Estimates, from a fitted model

# ML-estimated energy gap [electron-volts]; ML-estimated formation enthalpy [eV per atom]; ML-estimated melting point [K]
Hg2N5C3 | 3.5 0.51 530
Ho2Ru2O5.95Se1.05 | 0.77 -2.31 1700
CsKMoO4 | 4.6 -2.24 1100
Na3SBr0.24Cl0.76 | 3.7 -1.54 1100
Rb2Sr0.8Cu0.2Nb2O7 | 2.8 -2.78 1500
BiOSeTl (space group R-3m) | 0.57 -0.73 980
Ba3Al2P4 | 1.8 -1.16 1700
Bi0.5Nd1.5Te3 | 0.34 -1.29 1500
Ag0.077Cu0.88InTe2Tl0.023 | 1.0 -0.32 1000
Ba0.1Ca0.9F2 | 11.0 -4.25 1500
Zn1.1Ga1.8Ge0.1O1.6S2.4 (space group Fd-3m) | 3.5 -1.43 1500
PdSn2Cl6 | 2.4 -1.02 500
GaP0.51Bi0.49 | 0.50 -0.26 900
Rb2Te0.98Sn0.02I6 | 1.4 -0.82 800
Si0.06PH4WC5.94O5 | 2.7 -0.73 640
Ir6As32S21 | 1.2 -0.40 1000
WSe1.94S0.06 | 1.6 -0.64 1600
La0.92Nd0.08BiSSeO (space group P4/nmm) | 0.52 -1.87 1400
Mg6Sr7GeN10 | 2.3 -0.86 1500
Y1.9Sc0.1C3N6 | 3.9 -0.82 1400
Li0.13Ni0.87O | 3.8 -1.36 2000
CaSe0.2Te0.8 | 3.6 -1.96 2100
CaSi2H8O8 | 7.2 -1.87 660
Li2EuS4Si | 2.7 -1.62 1400
In2SiAg2S6 | 2.4 -0.63 1200
CrBa2SbO6 | 2.3 -2.59 2200
BiNaSO | 1.5 -1.15 1000
AgCu3TiSe4 | 1.3 -0.54 1100
HgRbSbS3 | 2.2 -0.61 790
Zn4Fe0.005GeS1.2O4.8 | 3.6 -1.69 1700
Rb3SbTe3 | 1.7 -0.89 870
Ga0.8Ag0.91Sn0.09Se2 | 1.7 -0.48 1100